Estimates for ideal, clean interfaces

1. nickel nitride (0001)/HfIr3(110) interface: ML-predicted r²SCAN+rVV10 interfacial work of separation 4.82 J/m^2
2. P-62m TaN(10-11) on P4/nmm TmOI(001): ML-predicted r²SCAN+rVV10 (remark: this method failed a lab check: work of separation) interfacial work of separation 0.61 J/m^2
3. dysprosium chloride (001)/ZrGeTe4(010) interface: ML-predicted r²SCAN+rVV10 interfacial work of separation 0.09 J/m^2
4. Zn(0001) on KTaO3(110) (cubic perovskite structure): ML-predicted r²SCAN+rVV10 (remark: this method failed a lab check: a work of adhesion's change between two substrates) interfacial work of separation 0.61 J/m^2
5. chromium tetraboride (100)/cesium auride (110) interface: ML-predicted r²SCAN+rVV10 (remark: this method failed a lab check: work of separation) interfacial work of separation 1.25 J/m^2
6. FeNi(101)/lead sulfide (111) interface: ML-predicted r²SCAN+rVV10 (remark: this method failed a lab check: work of separation) interfacial work of separation 0.7 J/m^2
7. dihafnium sulfide (0001)/neodymium hexaboride (111) interface: ML-predicted r²SCAN+rVV10 interfacial work of separation 3.38 J/m^2
8. sodium sulfide (111)/bismuth oxyiodide (001) interface: ML-predicted r²SCAN+rVV10 interfacial work of separation 0.26 J/m^2
9. AlGaN2(100) [wurtzite (11-20)]/rhombohedral lanthanum aluminate (11-20) interface: ML-predicted r²SCAN+rVV10 interfacial work of separation 2.2 J/m^2
10. Pm-3m BaMoO3(110) on Fd-3m SrPd2(111): ML-predicted r²SCAN+rVV10 interfacial work of separation 1.25 J/m^2
11. Pnma Cr3C2(001) on Fm-3m CaF2(111): ML-predicted r²SCAN+rVV10 (remark: this method failed a lab check: work of separation) interfacial work of separation 0.62 J/m^2
12. lanthanum gallate (001)/zinc monoarsenide (010) interface: ML-predicted r²SCAN+rVV10 interfacial work of separation 1.07 J/m^2
13. niobium tetratelluride (100)/Ca4Sb2O(001) interface: ML-predicted r²SCAN+rVV10 (remark: this method failed a lab check: work of separation) interfacial work of separation 0.49 J/m^2
14. P4/nmm Ba2OTe(001) on P4/mmm TlAlF4(001): ML-predicted r²SCAN+rVV10 interfacial work of separation 0.34 J/m^2
15. copper(II) sulfide (0001)/Sr3P4(010) interface: ML-predicted r²SCAN+rVV10 (remark: this method failed a lab check: work of separation) interfacial work of separation 1.11 J/m^2
16. P-6m2 TaN(10-11) on C2/m Pt3Si(10-1): ML-predicted r²SCAN+rVV10 interfacial work of separation 4.54 J/m^2